# Values estimated by a neural network for known or invented materials (not simulated directly)

Calculations on CaAl2S4 (calcium thioaluminate) (#21) with ML-HSE06 hybrid DFT yield an ion-clamped dielectric constant of 4.47.
With ML-r²SCAN+rVV10, we obtain for Rb2PtC4N3O (#160) a predicted electronic band gap of 1.13 eV.
With ML-r²SCAN+rVV10, we obtain for a fcc Cu(110)/β-TeO3(01-12) junction (remark: this method failed a lab check) a work of separation (WoS) of 3.18 J m-2.
Calculations on Ag2Mn2Zr2O7 (Ama2) with ML-r²SCAN+U yield a predicted electronic band gap of 1.30 eV.
Calculations on HfCu3SnHg2O10 (#4) with ML-HSE06 hybrid DFT yield a predicted electronic band gap of 1.40 eV.
With ML-r²SCAN with HSE06 band edges, we obtain for V2B3/GaP(100) (remark: this method failed a lab check) a Schottky barrier height for electrons of 1.17 eV.
With ML-HSE06 hybrid DFT, we obtain for PbVO4 (C2/c) a predicted electronic band gap of 2.41 eV.
With an ML model of the study of a defect (r²SCAN+rVV10, against HSE06's band edges), we obtain for the point defect Li_Ag in Ag2HgGeTe2Se2 (#5) (remark: further charges may be stable) a ΔHf of the defect at EF = E_VBM + Eg/2 in its most favorable growth limit of 0.16 eV.
Calculations on SrCa7Mn6Al2O20 (#1) with ML-r²SCAN+U yield an enthalpy of formation of -2.80 eV atom⁻¹.
With ML-r²SCAN with HSE06 band edges, we obtain for YIr/AlN(10-10) (remark: this method failed a lab check) a Schottky barrier height for electrons of 2.58 eV.
Calculations on HgH16C10I3N3 (P21/c) with ML-r²SCAN, quasi-harmonic to first order yield a direction-averaged linear expansion coefficient αL(300 K) computed with the r2SCAN functional of 26.1 10⁻⁶/K.
Calculations on N on O's site in Ge(SeO3)2 (P21/c) with ML-r²SCAN with HSE06 band edges (remark: further charges may be stable) yield a (0/-) thermodynamic transition level above the valence band edge of 2.56 eV.
With ML-r2SCAN meta-GGA, we obtain for Co2Ni5Ag2Sn4Pt12 (#123) a bulk elastic modulus of 201 GPa.
Calculations on the InP0.5As0.5–In0.25Al0.75As0.1875Sb0.8125 heterointerface grown on InP(001) with ML-HSE06 with spin–orbit coupling (remark: this method failed a lab check) yield a valence band step from In0.25Al0.75As0.1875Sb0.8125 to InAs0.5P0.5 of -0.64 eV.
Calculations on a-B₂₅.₃La₁₀.₄Si₅.₈O₄₅N₁₃.₄ with ML-r²SCAN+rVV10 (remark: a learned potential made the glass) yield an energy of formation ΔEf of -2.52 eV atom⁻¹.
With ML-r²SCAN+rVV10, we obtain for C8H12MnN10O2 (#9) a conduction-band effective mass of 11.5 m₀.
With ML-r2SCAN meta-GGA, we obtain for the (10-10) surface of Gd7Rh3 (P63mc) an E_vac − EF of 2.90 eV.
With ML-HSE06 hybrid DFT, we obtain for Al on Ge's site in Cu2CdGeSe2S2 (C2) (remark: further charges may be stable) a (0/-) thermodynamic transition level above the valence band edge of 0.05 eV.
Calculations on HgGaPTe (#160) with ML-r²SCAN+rVV10 (remark: without LO-TO splitting) yield a top zone-centre optical mode of 328 cm^-1.
Calculations on melt-quenched amorphous S74As21Si5 with ML-r²SCAN+rVV10 (remark: a learned potential made the glass) yield an E of 11.6 GPa.
With ML-r2SCAN meta-GGA, we obtain for Cu3Ga (#139) a plasma energy of 8.86 eV.
Calculations on the Sr2Ni2Ge2N(11-20) surface (#156) with ML-r2SCAN meta-GGA yield a γ_surf of 1.02 J m-2.
With ML-r²SCAN+rVV10, we obtain for BaSrMgSbP (Cmc21) (remark: without LO-TO splitting) a top zone-centre optical mode of 289 cm^-1.
With ML-r²SCAN with HSE06 band edges, we obtain for the point defect Ta_i in LaTaO4 (lanthanum orthotantalate) (#88) (remark: further charges may be stable) a (+/0) thermodynamic transition level above the valence band edge of 4.72 eV.